Machine-learning estimates, not calculations

## CaZn2As2(0001) (P-3m1) covered by trinickel phosphide (110) (I-4)
ML-predicted r2SCAN+rVV10 results
remark: this method failed a lab check: work of separation
work of separation: 1.47 J m⁻²

## yttrium hexaboride (111) (Pm-3m) covered by YPt3(110) (Pm-3m)
ML-predicted r2SCAN+rVV10 results
work of separation: 3.32 J m⁻²

## RbLaS2(10-14) (R-3m) covered by sodium chloride (100) (Fm-3m)
ML-predicted r2SCAN+rVV10 results
work of separation: 0.34 J m⁻²

## Fm-3m ScSb(100) on I4/m Ti5Te4(110)
ML-predicted r2SCAN+rVV10 results
work of separation: 0.56 J m⁻²

## germanium dioxide (100) (P42/mnm) covered by Ba2TiSi2O8(100) (P4bm)
ML-predicted r2SCAN+rVV10 results
work of separation: 0.9 J m⁻²

## P-3m1 Ta2C(0001) on Pa-3 PdSb2(111)
ML-predicted r2SCAN+rVV10 results
work of separation: 3.32 J m⁻²

## Sc5Ge3(0001) (P63/mcm) covered by osmium(0001) (P63/mmc)
ML-predicted r2SCAN+rVV10 results
work of separation: 3.34 J m⁻²

## strontium hafnate (001) (Pnma) covered by zirconium nitride (100) (Fm-3m)
ML-predicted r2SCAN+rVV10 results
remark: this method failed a lab check: work of separation
work of separation: 1.81 J m⁻²

## P4/mmm CoPt(100) on Imma BaAg2(011)
ML-predicted r2SCAN+rVV10 results
work of separation: 2.25 J m⁻²

## calcium chloride (110) (Pnnm) covered by NdCd(100) (Pm-3m)
ML-predicted r2SCAN+rVV10 results
remark: this method failed a lab check: work of separation
work of separation: 0.57 J m⁻²

## interface between lanthanum(111) and osmium diboride (110) (ruthenium diboride structure)
ML-predicted r2SCAN+rVV10 results
remark: this method has passed no lab check, and failed one on pairs that react
work of separation: 3.28 J m⁻²

## ErMg(111) (Pm-3m) covered by TiGa3(001) (I4/mmm)
ML-predicted r2SCAN+rVV10 results
work of separation: 2.7 J m⁻²

## cobalt(II) oxide (100) (Fm-3m) covered by TiGa3(001) (I4/mmm)
ML-predicted r2SCAN+rVV10 results
remark: this method failed a lab check: work of separation
work of separation: 1.3 J m⁻²

## cobalt(110) (Fm-3m) covered by hafnium digermanide (021) (Cmcm)
ML-predicted r2SCAN+rVV10 results
work of separation: 3.27 J m⁻²

## alumina(0001) (R-3c) covered by Ti2GaN(0001) (P63/mmc)
ML-predicted r2SCAN+rVV10 results
remark: this method failed a lab check: work of separation
work of separation: 1.55 J m⁻²

## MgAl2Se4(0001) (R-3m) covered by tantalum(V) nitride (001) (Cmcm)
ML-predicted r2SCAN+rVV10 results
work of separation: 0.35 J m⁻²

## I4/mmm ZrAl3(001) on Fd-3m LaPt2(100)
ML-predicted r2SCAN+rVV10 results
work of separation: 3.53 J m⁻²

## Pnma IrSi(011) on Pm-3m CoAl(100)
ML-predicted r2SCAN+rVV10 results
work of separation: 4.64 J m⁻²

## potassium chloride (100) (Fm-3m) covered by molybdenum dioxide (001) (P42/mnm)
ML-predicted r2SCAN+rVV10 results
remark: this method failed a lab check: work of separation
work of separation: 0.53 J m⁻²

## potassium auride oxide (100) (Pm-3m) covered by BaAg5(11-21) (P6/mmm)
ML-predicted r2SCAN+rVV10 results
remark: this method failed a lab check: work of separation
work of separation: 0.87 J m⁻²

## Ccce AuSn4(010) on Fm-3m MgO(100)
ML-predicted r2SCAN+rVV10 results
remark: this method failed a lab check: work of separation
work of separation: 0.39 J m⁻²

## I4/mmm NbPd3(101) on P-3m1 Sc2C(01-11)
ML-predicted r2SCAN+rVV10 results
work of separation: 3.17 J m⁻²

## I4/mmm Dy2O2Te(101) on R-3m RbLaO2(0001)
ML-predicted r2SCAN+rVV10 results
work of separation: 0.64 J m⁻²

## ZnPtF6(12-32) (R-3) covered by BaMg2Bi2(0001) (P-3m1)
ML-predicted r2SCAN+rVV10 results
work of separation: 2.57 J m⁻²

## LaZn5(10-10) (P6/mmm) covered by Pt2Ge3(001) (Pnma)
ML-predicted r2SCAN+rVV10 results
work of separation: 2.46 J m⁻²

## tellurium dioxide (101) (P41212) covered by bismuth(01-12) (R-3m)
ML-predicted r2SCAN+rVV10 results
remark: this method failed a lab check: work of separation
work of separation: 0.36 J m⁻²

## scandium(III) selenide (001) (Fddd) covered by ytterbium(110) (Fm-3m)
ML-predicted r2SCAN+rVV10 results
remark: this method failed a lab check: work of separation
work of separation: 1.47 J m⁻²

## aluminum arsenide (111)A (F-43m) covered by Zr5Ge3(0001) (P63/mcm)
ML-predicted r2SCAN+rVV10 results
remark: this method failed a lab check: work of separation
work of separation: 2.56 J m⁻²

## calcium chromate (100) (I41/amd) covered by CaAgAs(10-10) (P-62m)
ML-predicted r2SCAN+rVV10 results
work of separation: 0.92 J m⁻²

## Hf(0001) on PbF2(110) (fluorite structure)
ML-predicted r2SCAN+rVV10 results
remark: this method failed a lab check: a work of adhesion's change between two substrates
work of separation: 2.53 J m⁻²

## strontium tungstate (001) (I41/a) covered by beryllium(0001) (P63/mmc)
ML-predicted r2SCAN+rVV10 results
remark: this method failed a lab check: work of separation
work of separation: 0.5 J m⁻²

## Im-3m Nb(110) on Im-3m W(110)
ML-predicted r2SCAN+rVV10 results
work of separation: 5.53 J m⁻²